Machine-learning estimates, not calculations

ML-predicted HSE06 run on 3C-SiC, Sn_Si-F_i complex finished: binding energy (positive if they attract) (between neutral defects) = 0.18 eV
ML-estimated HSE06 run on monoclinic HfO2, complex of Y substituting for Hf and a V_Hf vacancy finished: binding energy of the -3 complex = 0.09 eV
estimated HSE06 run on diamond-cubic Ge [Fd-3m], fluorine atom at an interstitial site beside cadmium at a germanium site finished: binding energy when E_F lies at mid-gap = 0.36 eV
surrogate HSE06 run on bulk 2H-MoS2, N_i defect and Sc on the Mo sublattice on neighbouring sites finished: binding energy (positive if they attract) (Sc_Mo(-1) + N_i(0) → Sc_Mo–N_i(-1)) = 1.21 eV
surrogate HSE06 run on baddeleyite (ZrO2), N_O substitutional defect and Si on the O sublattice side by side finished: binding energy (attraction positive) for N_O(-1) + Si_O(+2) → N_O–Si_O(+1) = 2.21 eV
surrogate HSE06 run on zinc-blende InP [F-43m], Mo_In substitutional defect next to a single Mg atom replacing In finished: energy released by the reaction Mg_In(-1) + Mo_In(+2) → Mg_In–Mo_In(+1) = 0.54 eV
ML-estimated HSE06 run on diamond cubic Si, Fe interstitial paired with an extra, interstitial Li atom finished: binding energy (positive if they attract) (Fe_i(0) + Li_i(+1) → Fe_i–Li_i(+1)) = 0.17 eV
estimated HSE06 run on alpha-quartz SiO2 [P3221], Be at an interstitial site in the first coordination shell of one As atom in place of a host Si atom finished: binding energy (attraction positive) for As_Si(+1) + Be_i(+2) → As_Si–Be_i(+3) = -2.18 eV
estimated HSE06 run on 2H-AlN, first-neighbour pair formed by I occupying one N site and Ag substituting for Al finished: energy released by the reaction Ag_Al(-2) + I_N(0) → Ag_Al–I_N(-2) = 1.16 eV
ML-predicted HSE06 run on θ-Al2O3 [C2/m], nearest-neighbor pair of a H atom at an interstitial site and O replacing an Al atom finished: binding energy (positive if they attract) (O_Al(-1) + H_i(+1) → O_Al–H_i(0)) = 2.32 eV
ML-HSE06 run on c-BN, single Be atom replacing B adjacent to the Si_N substitutional defect finished: binding energy of the complex formed via Be_B(-1) + Si_N(-1) → Be_B–Si_N(-2) = -1.53 eV
ML-HSE06 run on MgO [Fm-3m], V_Mg-V_Mg pair finished: energy lowering upon pairing, v_Mg(-1) + v_Mg(-1) → v_Mg–v_Mg(-2) = 0.85 eV